tetragonal intermetallic Ta₂GaBi₃ (space group P4)
functional: ML-r2SCAN meta-GGA
E_f: 0.04 eV per atom

amorphous Sc84B10Y6
functional: ML-r2SCAN meta-GGA
remark: a learned potential made the glass; the modulus is about 15% above a fully relaxed glass's
modulus of elasticity in tension: 51.5 GPa

Rb4Tl4BiAuO3 (space group Cmm2)
functional: ML-r2SCAN+U, with HSE06's ε∞
static εr: 12.8

tetragonal AgGaSe₂(110) with an orthorhombic InS(100) overlayer
functional: ML-r2SCAN+rVV10
remark: this method failed a lab check
separation work: 0.36 J m⁻²

In₀.₂₅Ga₀.₇₅As₀.₆₂₅Sb₀.₃₇₅/In₀.₃₁₂₅Al₀.₂₅Ga₀.₄₃₇₅As heterostructure on In₀.₃₇₅Al₀.₆₂₅As(001)
functional: ML-HSE06 with spin–orbit coupling
remark: this method failed a lab check
conduction band step from In₀.₂₅Ga₀.₇₅As₀.₆₂₅Sb₀.₃₇₅ to In₀.₃₁₂₅Al₀.₂₅Ga₀.₄₃₇₅As: 0.06 eV

monoclinic Hf₃N₂O₃ (space group Cm), Al-for-Hf substitution
functional: ML-DD-RSH-CAM
remark: further charges may be stable
(0/1−) level relative to the valence band maximum: 0.92 eV

tetragonal CaMg₃N₄Si (space group I4₁/a), vacant N site
functional: ML-HSE06 hybrid DFT
remark: further charges may be stable
(0/1−) level relative to the valence band maximum: 3.65 eV

amorphous As33Ge8Ga7Te52
functional: an ML model of a learned potential
density (d): 5.22 g/cm3

rhombohedral At₄Rb₃Tl (space group R3̄m)
functional: ML-r2SCAN+rVV10
estimated bandgap energy: 3.04 eV

tetragonal ordered MnCo₂In₀.₅Ga₀.₅ (space group P4/mmm)
functional: ML-r2SCAN meta-GGA
E_f: -0.07 eV per atom

As8C (space group P21)
functional: ML-r2SCAN meta-GGA
E_f: 0.11 eV per atom

cubic HoHg(100) with a cubic K₂SnCl₆(111) overlayer
functional: ML-r2SCAN+rVV10
remark: this method failed a lab check
separation work: 2.64 J m⁻²

tetragonal intermetallic Pd₄Ag₃Sn(310) surface (space group I4/mmm)
functional: ML-r2SCAN meta-GGA
surface energy: 1.25 J m⁻²

monoclinic Ag₂Al₂Mg₂₄S₁₄Te₂₁V₂(010) surface (space group Cm), from the bulk band edges
functional: ML-HSE06 hybrid DFT
ionization potential: 5.70 eV

monolayer arsenene on CoSi2(110)
functional: ML-r2SCAN+rVV10
ideal work of separation (unrelaxed): 1.34 J m⁻²

tetragonal Ba₃O₅Pu₂S₂ (space group I4/mmm)
functional: ML-r2SCAN meta-GGA
average electron effective mass: 12.5 m₀

SrPd2Zn (space group Pnma), (011) surface
functional: ML-r2SCAN meta-GGA
E_vac − EF: 2.50 eV

Zn2SnGeP4 (space group I-4), Li on Zn's site
functional: ML-HSE06 hybrid DFT
remark: further charges may be stable
(0/1−) level relative to the valence band maximum: 0.03 eV

triclinic C₁₃H₁₄N₂O (space group P1̄)
functional: ML-DD-r2SCANH with spin-orbit coupling
estimated bandgap energy: 5.28 eV

orthorhombic Bi₂Mo₃O₁₂ (bismuth molybdenum oxide) (space group Pba2), T = 300 K
functional: ML-r2SCAN meta-GGA
isotopically pure lattice thermal conductivity: 0.78 W/m-K

monoclinic BN₂Na₃ (space group P2₁/c), N on the B site
functional: ML-r2SCAN with HSE06 band edges
remark: further charges may be stable
(0/1−) level relative to the valence band maximum: 2.98 eV

amorphous Sn55In20Hf17Ga8 oxide
functional: ML-r2SCAN+rVV10
remark: a learned potential made the glass
mass per unit volume: 7.06 g/cm3

orthorhombic intermetallic Ba₂Bi₃ (space group Immm)
functional: ML-PBEsol with spin–orbit coupling
electrical resistivity at 300 K: 84 μΩ cm

Rh, dilute Se solute
functional: ML-r2SCAN meta-GGA
enthalpy of solution from the pure element: 1.02 eV